Estimated by a model fitted to DFT

Calculations on Cd incorporated on the In sublattice next to Zn incorporated on the In sublattice in bixbyite indium(III) oxide with ML-estimated hybrid DFT (HSE06) (remark: shallow levels aren't counted) yield a transition level above valence band (-1/-2) of 1.46 eV. With ML-hybrid DFT (HSE06), we obtain for P incorporated on the Ge sublattice next to Zr incorporated on the Ge sublattice in hexagonal germania (remark: shallow levels aren't counted) a transition level above valence band (+1/-1) of 4.97 eV. With ML-hybrid DFT (HSE06), we obtain for interstitial Cl next to interstitial N in wurtzite gallium nitride (space group No. 186) (remark: shallow levels aren't counted) a transition level above valence band (+2/+1) of 1.14 eV. Calculations on C incorporated on the O sublattice next to Mo incorporated on the La sublattice in rhombohedral LAO (space group No. 167) with ML-predicted hybrid DFT (HSE06) (remark: shallow levels aren't counted) yield a transition level above valence band (+8/+7) of 1.24 eV. With ML-hybrid DFT (HSE06), we obtain for As incorporated on the O sublattice next to Si incorporated on the La sublattice in A-lanthana (remark: shallow levels aren't counted) a transition level above valence band (0/-2) of 4.8 eV. Calculations on Mo incorporated on the Zr sublattice next to interstitial Be in baddeleyite (zirconium dioxide) with ML-hybrid DFT (HSE06) (remark: shallow levels aren't counted) yield a transition level above valence band (+2/+1) of 3.87 eV. Calculations on C on O's site next to Fe on Ga's site in beta-Ga2O3 (space group C2/m) with ML-estimated hybrid DFT (HSE06) (remark: shallow levels aren't counted) yield a transition level above valence band (0/-1) of 3.59 eV. With ML-predicted hybrid DFT (HSE06), we obtain for B incorporated on the Zr sublattice next to Na incorporated on the Zr sublattice in ordered Hf₀.₅Zr₀.₅O₂ (space group No. 7) (an ordered alloy) (remark: shallow levels aren't counted) a transition level above valence band (-1/-2) of 1.36 eV. With estimated hybrid DFT (HSE06), we obtain for interstitial Cl next to interstitial Li in theta-Al2O3 (space group C2/m) (remark: shallow levels aren't counted) a transition level above valence band (+2/+1) of 1.85 eV. Calculations on Hf incorporated on the Mg sublattice next to a Mg monovacancy in MgO (magnesium oxide) (space group No. 225) with ML-predicted hybrid DFT (HSE06) (remark: shallow levels aren't counted) yield a transition level above valence band (+1/0) of 0.43 eV. With ML-predicted hybrid DFT (HSE06), we obtain for Ga incorporated on the C sublattice next to interstitial H in 4H-silicon carbide (remark: shallow levels aren't counted) a transition level above valence band (0/-2) of 2.72 eV. With ML-estimated hybrid DFT (HSE06), we obtain for N incorporated on the O sublattice next to Na incorporated on the Si sublattice in α-quartz silica (space group No. 154) (remark: shallow levels aren't counted) a transition level above valence band (0/-1) of 2.79 eV. With ML-hybrid DFT (HSE06), we obtain for I on N's site next to interstitial Li in wurtzite AlN (space group P63mc) (remark: shallow levels aren't counted) a transition level above valence band (+1/-1) of 5.29 eV. With surrogate hybrid DFT (HSE06), we obtain for Na on W's site next to Re on W's site in 2H-WS2 (space group P63/mmc) (remark: shallow levels aren't counted) a transition level above valence band (-1/-2) of 0.64 eV. With ML-predicted hybrid DFT (HSE06), we obtain for Sr incorporated on the Si sublattice next to a N monovacancy in β-silicon nitride (remark: shallow levels aren't counted) a transition level above valence band (-1/-2) of 4.31 eV. With estimated hybrid DFT (HSE06), we obtain for N incorporated on the O sublattice next to S incorporated on the O sublattice in wurtzite zinc oxide (remark: shallow levels aren't counted) a transition level above valence band (0/-1) of 1.61 eV. With estimated hybrid DFT (HSE06), we obtain for Au on Si's site next to interstitial Cl in diamond cubic Si (space group Fd-3m) (remark: shallow levels aren't counted) a transition level above valence band (0/-1) of 0.88 eV. With surrogate hybrid DFT (HSE06), we obtain for Be incorporated on the Si sublattice next to F incorporated on the O sublattice in sinoite (disilicon dinitride oxide) (remark: shallow levels aren't counted) a transition level above valence band (0/-1) of 0.74 eV. Calculations on Al incorporated on the Ga sublattice next to As incorporated on the Ga sublattice in zinc-blende gallium antimonide (space group No. 216) with ML-predicted hybrid DFT (HSE06) (remark: shallow levels aren't counted) yield a transition level above valence band (+2/+1) of 0.25 eV. Calculations on As on O's site next to interstitial Cu in rutile SnO2 (space group P42/mnm) with ML-predicted hybrid DFT (HSE06) (remark: shallow levels aren't counted) yield a transition level above valence band (+2/+1) of 1.44 eV. Calculations on Be on Ti's site next to S on O's site in rutile TiO2 (space group P42/mnm) with ML-estimated hybrid DFT (HSE06) (remark: shallow levels aren't counted) yield a transition level above valence band (+6/+4) of 1.02 eV. Calculations on P incorporated on the As sublattice next to interstitial N in cubic gallium arsenide with ML-hybrid DFT (HSE06) (remark: shallow levels aren't counted) yield a transition level above valence band (+1/0) of 0.41 eV. Calculations on Be incorporated on the Hf sublattice next to Mg incorporated on the Hf sublattice in baddeleyite-type hafnia with ML-hybrid DFT (HSE06) (remark: shallow levels aren't counted) yield a transition level above valence band (0/-1) of 1.44 eV. With ML-predicted hybrid DFT (HSE06), we obtain for interstitial Co next to interstitial Co in tetragonal STO (remark: shallow levels aren't counted) a transition level above valence band (+5/+4) of 0.86 eV. Calculations on H incorporated on the Si sublattice next to interstitial Cr in zinc-blende Si₀.₅Ge₀.₅ (space group No. 216) (an ordered alloy) with surrogate hybrid DFT (HSE06) (remark: shallow levels aren't counted) yield a transition level above valence band (0/-1) of 0.33 eV. With ML-predicted hybrid DFT (HSE06), we obtain for Cu incorporated on the Hf sublattice next to a Si monovacancy in hafnon (hafnium silicate) (remark: shallow levels aren't counted) a transition level above valence band (0/-1) of 0.9 eV. Calculations on Ta incorporated on the In sublattice next to interstitial Cr in zinc-blende indium phosphide with ML-hybrid DFT (HSE06) (remark: shallow levels aren't counted) yield a transition level above valence band (+2/+1) of 0.86 eV. Calculations on In incorporated on the Ca sublattice next to Nb incorporated on the Ca sublattice in cubic calcium fluoride with surrogate hybrid DFT (HSE06) (remark: shallow levels aren't counted) yield a transition level above valence band (-1/-2) of 8.86 eV. With estimated hybrid DFT (HSE06), we obtain for a Zn monovacancy next to interstitial O in InGaZnO₄ (IGZO) (space group No. 10) (an ordered alloy) (remark: shallow levels aren't counted) a transition level above valence band (-1/-2) of 2.01 eV. With ML-estimated hybrid DFT (HSE06), we obtain for Zr incorporated on the Cd sublattice next to a Cd monovacancy in cubic cadmium telluride (remark: shallow levels aren't counted) a transition level above valence band (+2/0) of 0.11 eV. With ML-estimated hybrid DFT (HSE06), we obtain for Cd incorporated on the Zn sublattice next to Li incorporated on the Zn sublattice in zinc-blende ZnSe (space group No. 216) (remark: shallow levels aren't counted) a transition level above valence band (0/-1) of 0.02 eV. Calculations on Si incorporated on the Se sublattice next to interstitial N in 2H-tungsten diselenide (space group No. 194) with ML-hybrid DFT (HSE06) (remark: shallow levels aren't counted) yield a transition level above valence band (+1/0) of 0.53 eV.